README: all listed values are machine-learned estimates of what the stated method would give and should not be cited as calculations or measurements. Some random noise has been added.

Going by ML-predicted HSE06, the binding energy Eb (isolated defects minus complex) for neutral pair from neutral constituents for a pair made of Br incorporated on the O sublattice and Fe at an interstitial site in bixbyite In2O3 (Ia-3, No. 206) should be -1.1 eV.
With the ML-predicted HSE06 functional, the binding energy (positive if they attract) (between neutral defects) for the Ru(i)-Cd(Si) associate in zinc blende SiGe (compositionally ordered alloy) works out to 1.95 eV.
Checked the ML-predicted HSE06 Eb (neutral pair from neutral constituents, positive if bound) for a complex of a Pd atom occupying a La lattice site and Co at an interstitial site in rhombohedral LaAlO3 (R-3c) and got 3.1 eV.
The ML-predicted r2SCAN number for the best-site segregation energy of the Ti interstitial at the plane of contact between VPt2 and Si (110) (remark: an idealized interface) is -3.34 eV.
As for WSi-terminated W5Si3 (110) coated with CoAl (110), with 6.7 atoms of Cr per square nanometre at the boundary (remark: this method has passed no lab check, and failed one on pairs that react), the work of separation after relaxation with ML-predicted r2SCAN+rVV10 comes out at 3.9 J/m².
Based on ML-predicted HSE06, the binding energy for neutral defects (positive = bound) for the complex formed by interstitial vanadium and substitutional Ni on the Ti site in anatase TiO₂ (I4₁/amd, tetragonal) is estimated at 4.3 eV.
Based on ML-predicted HSE06, the binding energy E_b (isolated defects minus complex) for neutral pair from neutral constituents for the niobium–manganese complex (Nbᵢ–Mnᵢ) in zinc-blende GeSi (compositionally ordered alloy) is estimated at 0.78 eV.
In the case of Cd on Ge's site next to interstitial S in zinc-blende SiGe (F-43m, an ordered alloy), the pair binding energy for neutral pair from neutral constituents (positive = bound) from ML-predicted HSE06 is 1.26 eV.
Turning to Se on a host lattice site at the Si (001) face beneath a layer of Y2In (remark: an idealized interface), the ML-predicted r2SCAN best-site segregation energy amounts to -2.6 eV.
Applied to a bromine–beryllium defect pair (Br_Se–Be_W) in 2H-WSe2, ML-predicted HSE06 gives the association energy for neutral defects (positive = bound) as about 2.4 eV.
With ML-predicted HSE06, the E_bind (neutral pair from neutral constituents, positive = bound) for the Ru_C–Tiᵢ pair in diamond (C) is 4.2 eV.
System: the In vacancy adjacent to Cr at the In position in indium gallium zinc oxide (InGaZnO4) (P2/m, no. 10, ordered mixed crystal); functional: ML-predicted HSE06; binding energy of the complex (neutral pair from neutral constituents, positive means attraction): 2.8 eV.
For reference, the ML-predicted HSE06 complex binding energy for neutral defects (energy cost of separating the pair) for the Ag_Si-W_Si complex in zinc-blende SiGe (F-43m, modeled as an ordered alloy) is about 0.7 eV.
The ML-predicted HSE06 prediction for the interstitial trapping energy of the complex formed when the Cr_i defect joins a vacant site bordered by three Al in substitutional positions in diamond-cubic germanium (remark: all defects neutral) is 2.97 eV.
